Machine-learning estimates, not calculations

Within surrogate r²SCAN+rVV10, Rh(001) on TaSi2(0001) (C40 structure) (remark: this method has passed no lab check, and failed one on pairs that react) is found to have a work of separation of 5.5 J/m². Within surrogate r²SCAN+rVV10, InS(100) on top of RbAu(110) is found to have a work of separation of 0.61 J/m². NbTe2(10-1) on top of MgAg(100) was studied in surrogate r²SCAN+rVV10, where its work of separation equals 0.86 J/m². hexagonal CdS(10-10) on top of AgI(100) was studied in surrogate r²SCAN+rVV10, where its work of separation equals 0.39 J/m². Lu2Si2O7(010) on top of tetragonal HfO2(001) was studied in surrogate r²SCAN+rVV10, where its work of separation equals 1.42 J/m². Fm-3m Rb2Se(111) on P4/nmm CaHI(001) was studied in surrogate r²SCAN+rVV10, where its work of separation equals 0.16 J/m². Gd2BiO2(001) on top of Pd4Se(001) was studied in surrogate r²SCAN+rVV10, where its work of separation equals 3.7 J/m². Within surrogate r²SCAN+rVV10, the lithium niobate-structured LiTaO3(11−20)–Mg(0001) interface (remark: this method failed a lab check: a work of adhesion's change between two substrates) is found to have a work of separation of 1.14 J/m².